Estimates, from a fitted model

# ML-estimated band gap [eV]; ML-estimated formation enthalpy [eV/atom]
Ni₃Ti₂N₈: 0.98 -0.36
CsYSe₃O₈: 4.59 -1.77
Y₀.₉₉₅Ce₀.₀₀₅VO₄: 3.78 -3.20
RbCd₄In₅S₁₂: 2.34 -0.83
Ba₀.₆Sr₀.₄Ti₀.₃Zr₀.₇O₃: 3.61 -3.56
MgLaGaS₄: 3.18 -1.69
Cu₂Ga₁.₉Al₀.₁Te₃Se: 1.40 -0.42
Fe₀.₅₅Cu₂.₄₅P₂O₈: 2.16 -1.84
Li5SiO4(OH): 7.04 -2.41
PrCo₀.₉₅Fe₀.₀₅O₃: 0.69 -2.57
CsCrTe₂: 0.80 -0.75
IF3: 3.13 -1.33
InSeBr₀.₂I₀.₈: 2.21 -0.65
Ba₂Ca₂Fe₄O₁₀: 1.99 -2.43
H₂LiS₉V₃: 1.13 -0.74
Pr₂MnAlO₆: 1.83 -3.31